Machine-learning estimates (not simulated directly).

Ti3Au2In3 in P-62m, (11-20) slab | ML-r2SCAN | surface energy per unit area 1.32 J/m²
AlAs0.6875Sb0.3125/In0.4375Al0.5625P0.625Sb0.375 heterojunction on a (001) In0.25Ga0.75As substrate | ML-HSE06 with spin–orbit coupling (remark: this method failed a lab check) | CBO (In0.4375Al0.5625P0.625Sb0.375 relative to AlAs0.6875Sb0.3125) 0.06 eV